| Formula | Theory | Unrelaxed separation energy per unit area [J/m²] |
|---|---|---|
| monolayer MoSi2N4 on VN(100) | ML-r2SCAN+rVV10 | 0.44 |
| 1L-α-In<sub>2</sub>Se<sub>3</sub> (tetrahedral In down) in contact with Mg (10-10) | ML-r2SCAN+rVV10 | 1.10 |